| formula | symmetry | system | method | remark | result |
|---|---|---|---|---|---|
| Ti<sub>6</sub>Al<sub>4</sub>Na<sub>2</sub>RbN<sub>13</sub> | P-3m1, No. 164 | - | ML-hybrid DFT (HSE06) | - | predicted bandgap 1.26 eV |
| Y<sub>3</sub>Co<sub>4</sub>Ge<sub>3</sub>B<sub>3</sub>Ir<sub>2</sub> | I4mm, No. 107 | - | ML-DFT (r2SCAN) | - | modulus of rigidity 96 GPa |
| Zn<sub>3</sub>Po<sub>2</sub>Te<sub>4</sub>Pd<sub>3</sub>O<sub>18</sub> | Cmmm, No. 65 | at 300 K | ML-DFT (r2SCAN) | - | κ<sub>lat</sub> without phonon-isotope scattering 2.44 W/(m K) |
| Lu3Al9Rh2O21 | C2/c | - | ML-hybrid DFT (HSE06) | - | predicted bandgap 4.13 eV |
| Ir with Fe in solid solution (700 K) | - | - | ML-DFT (r2SCAN) | - | grain boundary segregation free energy -0.15 eV |
| In0.3125Ga0.6875As0.25Sb0.75/InP0.6875Sb0.3125 on In0.75Al0.25As0.1875P0.8125(001) | - | - | ML-HSE06 + spin-orbit coupling | this method failed a lab check | hole barrier from In<sub>0.3125</sub>Ga<sub>0.6875</sub>As<sub>0.25</sub>Sb<sub>0.75</sub> into InP<sub>0.6875</sub>Sb<sub>0.3125</sub> 0.46 eV |
| HgCa<sub>2</sub>Se<sub>2</sub> | Cmcm, No. 63 | - | ML-DFT (r2SCAN) | - | formation energy per atom -1.69 eV atom⁻¹ |
| crystalline Hf<sub>3</sub>TaC<sub>4</sub> on a-Al<sub>2</sub>O<sub>3</sub>, with 4.5 interfacial O atoms per nm² | - | - | ML-DFT (r2SCAN) | a learned potential made the glass | unrelaxed W<sub>sep</sub> 2.82 J/m2 |
| amorphous Si<sub>0.25</sub>As<sub>0.24</sub>Sb<sub>0.15</sub>Te<sub>0.27</sub>S<sub>0.09</sub> | - | - | ML-r²SCAN+D3 | a learned potential made the glass | predicted E<sub>gap</sub> (excl. tail states) 1.26 eV |
| PdSnO<sub>3</sub> | R-3m, No. 166 | - | ML-r²SCAN+U | - | conduction-band effective mass 0.68 m₀ |
| amorphous In66B14Se11Ti9 oxide | - | - | ML-r²SCAN+rVV10 | a learned potential made the glass | gravimetric density 5.90 g cm⁻³ |
| film of Ni<sub>5</sub>Ga<sub>3</sub> on AlN(0001) | - | - | ML-r²SCAN with HSE06 band edges | this method failed a lab check | Schottky barrier height for electrons 2.60 eV |